Mg3Nb8Cr2In3Ru4 [R-3m]; ML-r²SCAN; spectral reflectance R(λ) at 450 nm 57.2 %